H23C24N7 in P3m1 | ML-HSE06 | electronic permittivity 2.82
Mg3ZnSe4 in Pmn21 | ML-HSE06 | electronic permittivity 4.58
Mg16Ga16Se35S5 in P1 | ML-HSE06 | electronic permittivity 5.24
Li₃BiO₄ in P2/c | ML-r2SCAN and HSE06 | electronic permittivity 3.85
CaTa6O16 in Pm | ML-HSE06 | electronic permittivity 4.61
Na3P in P-4n2 | ML-HSE06 | electronic permittivity 6.37
Ba₄CaMgW₂O₁₂ in P1̄ | ML-HSE06 | electronic permittivity 4.03
hexagonal GdInO₃ | ML-HSE06 | electronic permittivity 3.94